Compound, Space group, Case, Functional, Remark, Transition level above valence band (0/-1) [eV]
WSeS (tungsten sulfide selenide), #164, substitutional Nb impurity at the W site, ML-r2SCAN+rVV10 with HSE06 band edges, further charges may be stable, 0.08
YBO3 (yttrium orthoborate), #11, missing O atom, ML-HSE06 hybrid DFT, further charges may be stable, 5.86